orthorhombic AlF6Li3, Mg_Al by ML-r2SCAN with HSE06 band edges (remark: further charges may be stable) → acceptor ionization energy (0/-1) 3.2 eV
Ag2BeGeS4 in I-4, Ga on Ge's site by ML-r2SCAN with HSE06 band edges (remark: further charges may be stable) → acceptor ionization energy (0/-1) 0.2 eV
Ca2Si in Pnma, Li on Ca's site by ML-r2SCAN with HSE06 band edges (remark: further charges may be stable) → acceptor ionization energy (0/-1) 0.0 eV
Mg3ZnO4 in Cm, Li on Mg's site by ML-r2SCAN with HSE06 band edges (remark: further charges may be stable) → acceptor ionization energy (0/-1) 1.5 eV
Cd2In2O5 in C2/m, Cd_In by ML-r2SCAN with HSE06 band edges (remark: further charges may be stable) → acceptor ionization energy (0/-1) 0.8 eV
Ag2CdOSe3Si in Cm, Mg_Cd by ML-HSE (remark: further charges may be stable) → acceptor ionization energy (0/-1) 1.6 eV
CuCd2AlS4 in I-42m, Cd vacancy by ML-HSE (remark: further charges may be stable) → acceptor ionization energy (0/-1) 0.5 eV
BaO8P2Zn2 in P21/c, N_O by ML-HSE (remark: further charges may be stable) → acceptor ionization energy (0/-1) 2.9 eV
O3SeZn4 in R3m, Al_Zn by ML-HSE (remark: further charges may be stable) → acceptor ionization energy (0/-1) 2.0 eV
Ag2Al2SeTe3 in C2, Mn_Al by ML-r2SCAN+rVV10 with HSE06 band edges (remark: further charges may be stable) → acceptor ionization energy (0/-1) 0.4 eV
MgO6PtSr3 in R-3c, N_O by ML-HSE (remark: further charges may be stable) → acceptor ionization energy (0/-1) 2.1 eV
AlN in P63mc, Cr_Al by ML-HSE (remark: further charges may be stable) → acceptor ionization energy (0/-1) 3.7 eV